Output of a DFT surrogate for known or invented materials (not simulated directly):

Within ML-r2SCAN+rVV10 with HSE06 band edges, Bi2Se3 monolayer in contact with CuZn (110) (remark: this method failed a lab check) is found to have an electron barrier of -0.81 eV. Within ML-DFT-r2SCAN, the (1-31) surface of Sc9InS9N4 (space group P-1) is found to have a surface energy of 0.71 J/m². Within ML-DFT-r2SCAN, YGeAsO6 (space group P-31c) is found to have a mean lattice thermal conductivity with one isotope of each element at 300 K by the Boltzmann equation in r2SCAN of 14.3 W/(m K). NaLiSe (space group P4/nmm) was studied in ML-DFT-r2SCAN, where its mean electron mass equals 0.258 electron masses.